Surrogate-model predictions

Crystal; Theory; Remark; W_sep [J m⁻²]
TaSi2(0001)/Rh(111); ML-predicted r²SCAN+rVV10; -; 5.69
F-43m CuBr(110) on Pn-3m Ag2O(110); ML-predicted r²SCAN+rVV10; -; 0.62
Rh(110)/MnIr(112); ML-predicted r²SCAN+rVV10; -; 5.77
Ta2N(10-10)/LaCrO3(100); ML-predicted r²SCAN+rVV10; this method failed a lab check: work of separation; 2.66
MoB2(01−12) covered by Ce(001); ML-predicted r²SCAN+rVV10; this method has passed no lab check, and failed one on pairs that react; 3.51
BiTi8O7(010)/ZrIr3(100); ML-predicted r²SCAN+rVV10; -; 3.78
CsGeI3(11-20)/4H SiC(10-10); ML-predicted r²SCAN+rVV10; -; 1.01
TaTe2(20-1)/Th(110); ML-predicted r²SCAN+rVV10; -; 1.7
V3Sb(110)/CaAg(001); ML-predicted r²SCAN+rVV10; -; 2.4
ZrTe3(001)/Cd(0001); ML-predicted r²SCAN+rVV10; -; 0.58
Fm-3m PtIn2(111) on F-43m ZnTe(111)B; ML-predicted r²SCAN+rVV10; this method failed a lab check: work of separation; 0.98
Fm-3m Rb2PtCl6(111) on R3m InSe(0001); ML-predicted r²SCAN+rVV10; -; 0.24
V3Si(100)/NaH(100); ML-predicted r²SCAN+rVV10; this method failed a lab check: work of separation; 1.24
V3Si(100)/TaON(11-1); ML-predicted r²SCAN+rVV10; this method failed a lab check: work of separation; 2.62
WC(10-10)/AlTi4N3(0001); ML-predicted r²SCAN+rVV10; -; 6.43
B(10-11)/NbFeSb(110); ML-predicted r²SCAN+rVV10; -; 3.2
Hf(10-11)/cubic GaN(111)A; ML-predicted r²SCAN+rVV10; this method failed a lab check: work of separation; 5.06
HfTe2(0001)/Ti3Se4(10-10); ML-predicted r²SCAN+rVV10; -; 0.8
Pm-3n Nb3Au(110) on I41/amd WB(001); ML-predicted r²SCAN+rVV10; -; 4.81
hexagonal Co(10-11)/LaBi(100); ML-predicted r²SCAN+rVV10; -; 2.06
SrAg5(11-21)/NbIr3(111); ML-predicted r²SCAN+rVV10; -; 2.81
NiSi(210) covered by Ce(001); ML-predicted r²SCAN+rVV10; this method has passed no lab check, and failed one on pairs that react; 3.4
Ag(100)/SnSe(100) [Pnma]; ML-predicted r²SCAN+rVV10; this method failed a lab check: work of separation; 0.92
Ge4As2Te7(0001)/CaSO4(100); ML-predicted r²SCAN+rVV10; -; 0.25